Learned estimates of DFT results for known or invented materials (not first-principles results)

ML-r2SCAN gives the lanthanum zinc sulfide La$_2$ZnS$_4$ [P2$_1$/c] an ionic permittivity of 14.
ML-r²SCAN+U and HSE06 gives the nickel tungsten oxide Ni$_3$WO$_6$ [R3] an ionic permittivity of 10.
ML-r2SCAN gives CaGeF6 [Fm-3m] an ionic permittivity of 2.5.
ML-r2SCAN predicts that the rubidium thulium oxide RbTmO$_2$ [R$\bar{3}$m] has an ionic permittivity of 11.
ML-r²SCAN+rVV10 and PBEsol+U predicts that the strontium calcium magnesium arsenide Sr$_2$Ca$_3$Mg$_4$As$_6$ [Ibam] has an ionic permittivity of 11.
ML-r²SCAN and r²SCAN+rVV10 gives CaBiBS4 [C2/m] an ionic permittivity of 21.
ML-r2SCAN predicts that Zn$_4$Sn$_6$N$_{12}$Te [I$\bar{4}$3m] has an ionic permittivity of 5.
ML-r2SCAN predicts that post-titanite CaGe$_2$O$_5$ has an ionic permittivity of 7.
ML-r2SCAN gives K$_4$Na$_2$AsP [P$\bar{6}$m2] an ionic permittivity of 6.
ML-r²SCAN and r²SCAN+rVV10 gives PbFCl-type terbium oxide chloride an ionic permittivity of 10.
ML-r2SCAN gives skutterudite iridium triantimonide an ionic permittivity of 4.5.
ML-r²SCAN+U and HSE06 gives Mn3Ge2B2P6O25 [Imm2] an ionic permittivity of 3.8.
ML-r²SCAN+U and HSE06 predicts that Ag$_2$FeSiO$_4$ [Pmn2$_1$] has an ionic permittivity of 6.
ML-r²SCAN and r²SCAN+rVV10 gives the calcium bismuth zirconium sulfide CaBi$_2$ZrS$_6$ [Amm2] an ionic permittivity of 28.
ML-r²SCAN and HSE06 predicts that Yb$_2$CuGe$_4$O$_{12}$ [P$\bar{1}$] has an ionic permittivity of 5.
ML-r2SCAN gives the erbium lithium tungsten oxide ErLiW$_2$O$_8$ [C2/m] an ionic permittivity of 11.